## Ca3CrN4 in Pmn21, #31
ML-HSE06 results
reflectance in the transparent region below the gap: 0.146